Predictions of a model fitted to DFT for possibly hypothetical materials.

Li2ThPt2 (space group I4/mmm), (0 0 1) slab; ML-r²SCAN; fluorine adsorption energy calculated with the r²SCAN functional -2.53 eV
Bi2MgRhO6 (space group P2_1/c), neutral O vacancy defect, oxygen chemical potential at its upper limit; ML-r²SCAN; energy of formation 2.16 eV